Machine-learning estimates, not calculations

Compound; Theory; Remark; Ideal work of separation [J/m^2]
MoB (001)/Pt (100) interface; ML-predicted r²SCAN+rVV10; -; 4.79
P21/c Ba2TiO4(001) on Pmn21 Cu2ZnSiS4(010); ML-predicted r²SCAN+rVV10; -; 0.77
monoclinic MoO2 (10-1)/AgCoO2 (0001) interface; ML-predicted r²SCAN+rVV10; this method failed a lab check: work of separation; 1.27
TaSe3 (001)/NiBr2 (0001) interface; ML-predicted r²SCAN+rVV10; this method failed a lab check: work of separation; 0.23
TiSb2 (101)/TiTe2 (0001) interface; ML-predicted r²SCAN+rVV10; -; 0.59
LaGa2 (0001)/Zn (0001) interface; ML-predicted r²SCAN+rVV10; -; 1.94
TiW (110) [bcc (110)]/NbTe4 (100) interface; ML-predicted r²SCAN+rVV10; -; 2.32
TaN (10-11) (P-6m2)/Sr2NI (0001) interface; ML-predicted r²SCAN+rVV10; this method failed a lab check: work of separation; 0.5
Pd (111)/LuRh2 (110) interface; ML-predicted r²SCAN+rVV10; -; 4.11
Re (0001) deposited on V2C (110); ML-predicted r²SCAN+rVV10; this method has passed no lab check, and failed one on pairs that react; 4.97
Fm-3m CaF2(111) on R-3m Sr2NI(0001); ML-predicted r²SCAN+rVV10; -; 0.19
PtAl (110)/SnO2 (110) interface; ML-predicted r²SCAN+rVV10; this method failed a lab check: work of separation; 2.05
P-3m1 Ag2F(01-11) on P63/mmc Zr(0001); ML-predicted r²SCAN+rVV10; -; 3.72
I-42d AgInSe2(110) on I4/mcm SrS2(112); ML-predicted r²SCAN+rVV10; -; 0.85
SrSe (100)/CsCuO (100) interface; ML-predicted r²SCAN+rVV10; -; 0.56
Al3Sc (111) deposited on HfSiO4 (100); ML-predicted r²SCAN+rVV10; this method failed a lab check: a work of adhesion's change between two substrates; 0.98
Nb2GaC (0001)/Pt2Te3 (0001) interface; ML-predicted r²SCAN+rVV10; -; 2.42
Al (100)/BaPd (111) interface; ML-predicted r²SCAN+rVV10; -; 1.98
TaN (10-10) (P-6m2)/Nb2B3 (111) interface; ML-predicted r²SCAN+rVV10; -; 1.98
Nb (110) deposited on WB (110); ML-predicted r²SCAN+rVV10; this method has passed no lab check, and failed one on pairs that react; 4.85
HfRu (111)/Pt (100) interface; ML-predicted r²SCAN+rVV10; -; 5.49
TiC (100)/Mo3B2 (100) interface; ML-predicted r²SCAN+rVV10; -; 4.31
Ti (0001)/trigonal Pr2O3 (0001) interface; ML-predicted r²SCAN+rVV10; this method failed a lab check: work of separation; 2.37
Cu2GeTe3 (010)/Ti2InN (0001) interface; ML-predicted r²SCAN+rVV10; -; 2.59